ML estimates.

## body-centered tetragonal indium metal, dilute limit of Cr doping
ML-DFT-r2SCAN results
dissolution energy from the elemental solute: 0.83 eV

## Y3Sc9Ga2Se2S18 (P-3m1)
ML-DFT-r2SCAN results
high-frequency relative permittivity: 6.58

## I4_1md TaP(001)/P4mm PbTiO3(100) interface
ML-r2SCAN+rVV10 with HSE06 band edges results
remark: this method failed a lab check
electron injection barrier: 0.28 eV

## holmium oxide chloride (HoOCl) (R-3m), (10-14) facet, from the bulk band edges
ML-DFT-r2SCAN results
remark: 4f levels left out
E_vac − E_VBM: 7.27 eV

## Ga4Co3La (P4/mmm)
ML-DFT-r2SCAN results
modulus of rigidity (G): 42.2 GPa

## SrN2O6 (R3)
ML-r2SCAN+rVV10 results
bulk modulus B0: 25.3 GPa

## ReH20C26I2N3O4 (Cc)
ML-r2SCAN+rVV10 results
directionally averaged lattice thermal conductivity κl at 300 K for a monoisotopic composition (Peierls–Boltzmann equation, r2SCAN): 1.15 W/(m K)

## Cr2ZrCP (Cmcm)
ML-DFT-r2SCAN results
modulus of rigidity (G): 108 GPa

## Ir3Tc in contact with amorphous HfO2
ML-DFT-r2SCAN results
remark: a learned potential made the glass
unrelaxed work of separation: 2.13 J m⁻²

## GaAsSb (56.25% Sb)/InAs heterojunction, (001) orientation, at the in-plane lattice constant of Hg0.125Mg0.875S
ML-HSE06 with spin–orbit coupling results
remark: this method failed a lab check
valence band step from InAs to GaAs0.4375Sb0.5625: 0.37 eV

## PtTe2–monolayer WSSe (S side down) interface
ML-r2SCAN+rVV10 results
unrelaxed work of separation W_sep: 0.29 J m⁻²

## amorphous SiO2/HfO2 with an oxide layer of 50% La and 50% Li, at 3.6×10¹⁴ cations/cm²
ML-DFT-r2SCAN results
remark: a learned potential made the glass; this method failed a lab check; the HfO2 is largely crystalline
threshold voltage shift ΔVth: -0.793 V

## MgZn7(O2)8 (R-3)
ML-r2SCAN and HSE06 results
static relative permittivity: 9.9

## Zn9Cu2Sc3 (Immm)
ML-DFT-r2SCAN results
bulk modulus B0: 97 GPa

## InCuAg2Se4 (I-42m)
ML-DFT-r2SCAN results
enthalpy of formation: -0.27 eV atom⁻¹

## tungsten-iron-aluminum-copper glass (59 at.% W, 17 at.% Fe, 16 at.% Al and 8 at.% Cu)
ML-DFT-r2SCAN results
remark: a learned potential made the glass; the modulus is about 15% above a fully relaxed glass's
modulus of elasticity: 183 GPa